Output of a DFT surrogate for known or invented materials.

## CsPt9AgNiSb2 (space group Imm2)
ML-r2SCAN meta-GGA results
bulk modulus: 107 GPa

## Sr2AgZn2V3O12 (space group I41/acd)
ML-r2SCAN meta-GGA results
static dielectric constant: 12.6